Learned estimates of DFT results (not first-principles results):

Within ML-r2SCAN+rVV10, amorphous Si22.5Hf9.9Al7.1O30.2N30.2 (remark: a learned potential made the glass) is found to have a mass density (ρ) of 4.83 g/cc.

Within ML-r2SCAN+rVV10, amorphous silicon phosphorus magnesium oxide (Si0.59P0.32Mg0.09O2.07) (remark: a learned potential made the glass) is found to have a mass density (ρ) of 2.35 g/cc.

amorphous (Hf0.76Si0.2Te0.04)O2 was studied in ML-r2SCAN+rVV10 (remark: a learned potential made the glass), where its mass density (ρ) equals 7.80 g/cc.

Within ML-r²SCAN, amorphous Ir-Co-P (27 at.% Co and 10 at.% P, balance Ir) (remark: a learned potential made the glass) is found to have a mass density (ρ) of 15.43 g/cc.